ML-r2SCAN meta-GGA gives monoclinic Ir2Li3Zr4 [C2/m, #12] a θD of 285 K.
ML-r2SCAN+rVV10 predicts that hexagonal CuSn4Te2Se [P63mc, #186] has a θD of 193 K.
ML-r2SCAN+rVV10 gives RbSm2Ag3Se5 [Cmcm] a θD of 219 K.
ML-r2SCAN meta-GGA predicts that Sc4V3Al16 [P4/mmm] has a θD of 590 K.
ML-r2SCAN meta-GGA predicts that trigonal RhAg2Co3Sc2C [P3m1, #156] has a θD of 361 K.
ML-r2SCAN meta-GGA gives orthorhombic Co6MgAs2P2 [Amm2, #38] a θD of 500 K.
ML-r2SCAN meta-GGA gives orthorhombic Ru2GaDyK3 [Pnma, #62] a θD of 156 K.
ML-r2SCAN meta-GGA gives SrY2Ni9 [R-3m] a θD of 364 K.
ML-r2SCAN+U predicts that BaSnSbO6 [P312] has a θD of 302 K.
ML-r2SCAN meta-GGA gives cubic PdFe64Si63 [Pm-3m, #221] a θD of 736 K.
ML-r2SCAN meta-GGA gives triclinic Sr4Ho10Si2Sn5Pt6 [P-1, #2] a θD of 218 K.
ML-r2SCAN meta-GGA predicts that monoclinic RuRa3Se [P21/m, #11] has a θD of 111 K.
ML-r2SCAN+U predicts that monoclinic TiU2Sr3O9 [C2, #5] has a θD of 389 K.
ML-r2SCAN+rVV10 predicts that Rb10Zn5Br12Cl8 [P-1] has a θD of 149 K.
ML-r2SCAN meta-GGA predicts that hexagonal Fe8B4IrPd2 [P-6, #174] has a θD of 452 K.
ML-r2SCAN meta-GGA predicts that ZnPd2Pt2 [P-4m2] has a θD of 277 K.
ML-r2SCAN+U predicts that monoclinic Co3Ni2Te3O16 [Cm, #8] has a θD of 492 K.
ML-r2SCAN meta-GGA gives tetragonal Pd3Al3LaSr2 [P4/mnc, #128] a θD of 230 K.
ML-r2SCAN meta-GGA predicts that orthorhombic FeSc3B4 [Immm, #71] has a θD of 820 K.
ML-r2SCAN meta-GGA predicts that cubic PtNiMo3N [P213, #198] has a θD of 489 K.
ML-r2SCAN meta-GGA gives hexagonal TiPo [P63/mmc, #194] a θD of 221 K.
ML-r2SCAN meta-GGA gives ScGeAu4 [P4/mmm] a θD of 181 K.
ML-r2SCAN+rVV10 gives AgInTeSe [Cc] a θD of 162 K.
ML-r2SCAN meta-GGA gives orthorhombic GaAuN2 [Pna21, #33] a θD of 334 K.